crystal	space group	case	theory	formation energy E_f [eV]
Sr2NiWO6	Fm-3m	neutral Sr vacancy, Sr-rich	ML-r2SCAN+U	9.25